Estimates, from a fitted model

Columns: ML-estimated energy of formation [eV/atom]; ML-estimated thermal conductivity k [W/m·K]; ML-estimated bulk modulus B [GPa]
SnTl3: -0.02, 31.3, 36.2